# Learned estimates of DFT results (not calculations)

ML-r²SCAN gives the (001) surface of CrTa₁₇N₉ (Cm) a surface energy σ of 3.03 J m-2. ML-r²SCAN gives non-crystalline Ti₁₆.₃P₁₀.₁In₆.₂O₆₇.₃ (remark: a learned potential made the glass) a zero-frequency dielectric constant of 15.2. ML-r²SCAN predicts that a dilute S solute in Ti (P63/mmc) has a solution energy relative to the elemental solute of -1.33 eV. ML-HSE06 + SOC gives In0.375Ga0.625As0.3125P0.6875/In0.25Al0.5Ga0.25As0.875P0.125 on GaAs(001) (remark: this method failed a lab check) a conduction band offset ΔEc (positive if lower in In₀.₃₇₅Ga₀.₆₂₅As₀.₃₁₂₅P₀.₆₈₇₅) of 0.23 eV.